Surrogate-model predictions

crystal	functional	remark	work of separation [J m-2]
rhombohedral Bi4Se3(0001) on top of monoclinic MoO2(100)	ML-estimated r2SCAN+rVV10	-	0.6
tetragonal TiAl(101) on top of tetragonal Ba2TiSi2O8(100)	ML-estimated r2SCAN+rVV10	this method failed a lab check: work of separation	1.3
cubic GeTe(100) on top of trigonal BaZnO2(01-12)	ML-estimated r2SCAN+rVV10	-	1.1
ZnTiO3(10−14) (ilmenite type)/Pb(001) interface	ML-estimated r2SCAN+rVV10	this method failed a lab check: a work of adhesion's change between two substrates	0.5
tetragonal Ni2B(110) on top of TaN(10-11) [P-6m2]	ML-estimated r2SCAN+rVV10	-	4.4
Pm-3m LaB6(111) on Cmcm CsCuO(110)	ML-estimated r2SCAN+rVV10	this method failed a lab check: work of separation	0.5
Fd-3m YRh2(111) on I4/mmm TiGa3(001)	ML-estimated r2SCAN+rVV10	-	3.1
rhombohedral NaBiO3(0001) on top of tetragonal SrCu2O2(100)	ML-estimated r2SCAN+rVV10	-	1.2